Task: estimate the ML-r2SCAN+rVV10 result for HgAlBr4 (P-1).
Answer: effective mass of holes 3.4 m_0

Task: estimate the ML-r2SCAN+rVV10 result for C13H9BrF3N (P21/m).
Answer: effective mass of holes 6.5 m_0

Q: What does ML-r2SCAN+rVV10 give for TaCN3 (Pnma)?
A: The effective mass of holes is 0.96 m_0.

Task: estimate the ML-r2SCAN+U result for SrSi3As4O14 (P3).
Answer: effective mass of holes 3.03 m_0